According to ML-HSE06, Li2V(PO4)F2 (Pna21) has a predicted band gap with SOC of 3.26 eV.
According to ML-r2SCAN, Au7Zn2Al2 (No. 44) has a predicted band gap with SOC of 0.00 eV.
According to ML-HSE06, CaCdO2 (No. 63) has a predicted band gap with SOC of 2.57 eV.
At the ML-r2SCAN level, PtRh5Te8 (No. 216) shows a predicted band gap with SOC of 0.00 eV.
According to ML-HSE06, Na2CaSnO4 (No. 82) has a predicted band gap with SOC of 4.19 eV.
According to ML-HSE06, Mg2LaPaO6 (P21/c) has a predicted band gap with SOC of 4.93 eV.
According to ML-r2SCAN, ZrAuAl (P63/mmc) has a predicted band gap with SOC of 0.00 eV.
At the ML-r2SCAN+rVV10 level, GeNbTe6 (P-1) shows a predicted band gap with SOC of 0.00 eV.
According to ML-r2SCAN+rVV10, Ba5Sn2P (No. 12) has a predicted band gap with SOC of 0.00 eV.
At the ML-LAK level, Sc24SiTe11S24 (No. 47) shows a predicted band gap with SOC of 0.48 eV.
According to ML-HSE06, Al2WN4 (No. 82) has a predicted band gap with SOC of 3.34 eV.
According to ML-HSE06, ZnAl2SnN4 (No. 7) has a predicted band gap with SOC of 3.18 eV.
According to ML-r2SCAN, Ta2Zn3FeGePt7 (No. 166) has a predicted band gap with SOC of 0.00 eV.
According to ML-HSE06, BaMnAsF (No. 129) has a predicted band gap with SOC of 1.78 eV.
At the ML-r2SCAN level, CaAgBi5 (Cmmm) shows a predicted band gap with SOC of 0.00 eV.
At the ML-r2SCAN level, Ta4AlGaIr5Pd5 (No. 1) shows a predicted band gap with SOC of 0.00 eV.
According to ML-r2SCAN, Co2Ni2Zn5 (C2/m) has a predicted band gap with SOC of 0.00 eV.
According to ML-HSE06, Cu2Bi2O7 (No. 227) has a predicted band gap with SOC of 0.14 eV.
According to ML-r2SCANh, Zr2TiMo2WO15 (C2/c) has a predicted band gap with SOC of 3.96 eV.
According to ML-r2SCAN, Zr3Al3Ag9Au (Pmm2) has a predicted band gap with SOC of 0.00 eV.
At the ML-r2SCAN level, UAl12H12 (No. 159) shows a predicted band gap with SOC of 0.02 eV.
According to ML-r2SCAN+rVV10, Bi2SSeI2 (No. 6) has a predicted band gap with SOC of 0.93 eV.
According to ML-r2SCAN, Mn6MoFe5 (No. 65) has a predicted band gap with SOC of 0.00 eV.
At the ML-HSE06 level, C14H15P3O (No. 4) shows a predicted band gap with SOC of 4.00 eV.